Surrogate-model predictions

ML-estimated HSE06 predicts that Cl substituting for C and the S-on-Si substitution on neighbouring sites in 4H-SiC (P63mc) has a binding energy (positive if they attract) (Cl_C(+2) + S_Si(+1) → Cl_C–S_Si(+3)) of 1.42 eV.
surrogate HSE06 gives zirconium at a cerium site beside substitutional tin on the cerium sublattice in ceria (CeO2) (Fm-3m) (remark: shallow levels aren't counted) a 0/-1 charge-state transition energy above the VBM of 3.26 eV.
ML-r2SCAN predicts that vacancy-mediated F diffusion in Si (Fd-3m) (diamond-cubic, on Si's site, paired with a vacancy of Si, charge -1) has a diffusion barrier of 1.98 eV.
ML-HSE06 predicts that an extra, interstitial K atom beside Mg replacing a Ca atom in fluorite CaF2 has a binding energy of the neutral pair of 0.87 eV.
ML-predicted HSE06 predicts that a nearest-neighbor pair of an extra, interstitial F atom and Mo in place of one Hf atom in monoclinic HfO2 (remark: shallow levels aren't counted) has a transition level above valence band (+2/+1) of 0.51 eV.
estimated HSE06 predicts that the N_i defect adjacent to a single Cd atom replacing Ga in wurtzite GaN (P63mc) has a binding energy associated with Cd_Ga(0) + N_i(+2) → Cd_Ga–N_i(+2) of 1.79 eV.
surrogate HSE06 gives a Na_i interstitial beside tungsten substituting for sulfur in bulk 2H-WS2 (remark: shallow levels aren't counted) a +1/0 level, VBM-referenced of 0.75 eV.
estimated HSE06 predicts that the 1NN complex of As on the Zr sublattice with a single La atom replacing Hf in Hf0.5Zr0.5O2 in hafnia's polar orthorhombic form, with Hf and Zr in alternate (001) planes (remark: shallow levels aren't counted) has a ε(-2/-4) referenced to the valence band edge of 4.86 eV.
surrogate HSE06 gives mobile interstitial Cr in charge state 0 in BN (P63/mmc) (hexagonal) a long-range migration barrier of 0.22 eV.
ML-HSE06 predicts that the nearest-neighbour pair of interstitial Cu and a single F atom replacing P in zinc-blende InP (F-43m) has an energy released by the reaction F_P(+2) + Cu_i(+1) → F_P–Cu_i(+3) of -0.45 eV.
ML-predicted r2SCAN gives vacancy-mediated Ga diffusion in ZrN (Fm-3m) (rock-salt, on Zr's site, paired with a vacancy of Zr) a migration enthalpy of 3.53 eV.
surrogate HSE06 gives the Nb_Si-V_N pair in β-Si3N4 a binding energy (attraction positive) for Nb_Si(-1) + v_N(-2) → Nb_Si–v_N(-3) of 2.61 eV.
estimated HSE06 predicts that interstitial Cd atoms [+2] in hafnon, HfSiO4 has a hopping barrier for long-range diffusion of 0.2 eV.
ML-r2SCAN predicts that Si atom at an interstitial site carrying total charge -2 in GaP (F-43m) (zinc-blende) has an activation energy for migration of 0.95 eV.
surrogate HSE06 gives Se occupying one N site with the Hf_Al substitutional defect as its nearest neighbour in wurtzite AlN (remark: shallow levels aren't counted) a CBM-referenced depth of ε(+2/+1) of 1.76 eV.
ML-HSE06 gives a B atom occupying a Ga site next to Be replacing a Ga atom in beta-Ga2O3 a binding energy (positive if they attract) (Fermi level at the conduction band's bottom) of 0.01 eV.
surrogate HSE06 gives a complex of Y in place of one Zr atom and interstitial Li in monoclinic ZrO2 (P21/c) a binding energy of the complex formed via Y_Zr(0) + Li_i(+1) → Y_Zr–Li_i(+1) of 0.16 eV.
ML-estimated HSE06 predicts that Cr_i in the +6 charge state in SnO2 (P42/mnm) (rutile) has a migration energy of 1.06 eV.
surrogate HSE06 predicts that Mn on Ge moving with a neighbouring V_Ge [-3] in GeO2 (rutile) has a migration barrier of 3.13 eV.
ML-estimated HSE06 gives Al on Si's site next to a vacancy of Si in quartz (SiO2) (P3221) (remark: shallow levels aren't counted) a transition level below conduction band (+1/0) of 6.98 eV.
ML-HSE06 gives Si on Y's site next to interstitial Cl in bixbyite Y2O3 (remark: shallow levels aren't counted) a +2/+1 level below the conduction band minimum of 3.76 eV.
surrogate HSE06 predicts that the 1NN complex of a single Na interstitial with an interstitial Cu atom in C (Fd-3m) has a binding energy associated with Cu_i(+1) + Na_i(+1) → Cu_i–Na_i(+2) of -0.7 eV.
estimated r2SCAN predicts that the 0 state of Ge substituting Zn and migrating via a Zn vacancy in ZnSe (F-43m) (zinc-blende) has a migration barrier of 1.76 eV.
ML-estimated HSE06 gives Fe at an Al site next to a Fe_i interstitial in corundum (Al2O3) a binding energy (positive if they attract) (Fe_Al(0) + Fe_i(+1) → Fe_Al–Fe_i(+1)) of 1.02 eV.